Learned estimates of DFT results for possibly hypothetical materials (not first-principles results)

Q: What does ML-r2SCAN+U shifted to the HSE06 gap give for monoclinic CsRb₂Mn₃Ge₃F₁₅ [C2]?
A: The Δn at 589 nm is 0.029.